# Values estimated by a neural network for possibly hypothetical materials

a-Ge₃₁Te₂₈Se₄₁ (at.%) | ML-r2SCAN with HSE06's shift (remark: a learned potential made the glass; this method failed a lab check) | predicted Tauc optical gap 1.0 eV
a-(TiO₂)₀.₇₆₁(Ta₂O₅)₀.₀₉₇(ZrO₂)₀.₁₀₂(Nb₂O₅)₀.₀₄ | ML-r2SCAN with HSE06's shift (remark: a learned potential made the glass; this method failed a lab check) | predicted Tauc optical gap 4.1 eV
amorphous W28Se44S28 | ML-r2SCAN with HSE06's shift (remark: a learned potential made the glass; this method failed a lab check) | predicted Tauc optical gap 1.9 eV
amorphous Se6Si51In43 | ML-r2SCAN with HSE06's shift (remark: a learned potential made the glass; this method failed a lab check) | predicted Tauc optical gap 0.7 eV
a-(SiO₂)₀.₅₀₉(Nb₂O₅)₀.₂₄₂(TiO₂)₀.₂₄₈ | ML-r2SCAN with HSE06's shift (remark: a learned potential made the glass; this method failed a lab check) | predicted Tauc optical gap 4.4 eV
a-(BaO)₀.₄₂(SiO₂)₀.₃₉(SrO)₀.₁₉ | ML-r2SCAN with HSE06's shift (remark: a learned potential made the glass; this method failed a lab check) | predicted Tauc optical gap 5.4 eV
a-Ge₂₉Si₃As₈Se₆₀ (at.%) | ML-r2SCAN with HSE06's shift (remark: a learned potential made the glass; this method failed a lab check) | predicted Tauc optical gap 1.5 eV
amorphous Sb23Ge14Bi35S28 | ML-r2SCAN with HSE06's shift (remark: a learned potential made the glass; this method failed a lab check) | predicted Tauc optical gap 0.5 eV
amorphous Bi76Zr13Nb11 oxide | ML-r2SCAN with HSE06's shift (remark: a learned potential made the glass; this method failed a lab check) | predicted Tauc optical gap 3.3 eV
a-(Al₂O₃)₀.₄₆₆(Y₂O₃)₀.₂₅₉(SiO₂)₀.₂₇₆ | ML-r2SCAN with HSE06's shift (remark: a learned potential made the glass; this method failed a lab check) | predicted Tauc optical gap 6.0 eV
a-Nb₃₄As₇Se₅₉ (at.%) | ML-r2SCAN with HSE06's shift (remark: a learned potential made the glass; this method failed a lab check) | predicted Tauc optical gap 1.8 eV
amorphous Ge9Te83Se8 | ML-r2SCAN with HSE06's shift (remark: a learned potential made the glass; this method failed a lab check) | predicted Tauc optical gap 0.6 eV
amorphous Nb52Ni48 oxide | ML-r2SCAN with HSE06's shift (remark: a learned potential made the glass; this method failed a lab check) | predicted Tauc optical gap 4.1 eV
amorphous Te66Co30Zr4 oxide | ML-r2SCAN with HSE06's shift (remark: a learned potential made the glass; this method failed a lab check) | predicted Tauc optical gap 3.5 eV
a-W₀.₉₂Ge₀.₀₈O₂.₁₉₇N₀.₄₈₂ | ML-r2SCAN with HSE06's shift (remark: a learned potential made the glass; this method failed a lab check) | predicted Tauc optical gap 3.5 eV
amorphous Si69In31 oxide | ML-r2SCAN with HSE06's shift (remark: a learned potential made the glass; this method failed a lab check) | predicted Tauc optical gap 4.2 eV